formula  method  remark  ΔE_f [eV per atom]
amorphous As40Te49Se11  ML-r²SCAN+D3  a learned potential made the glass  0.10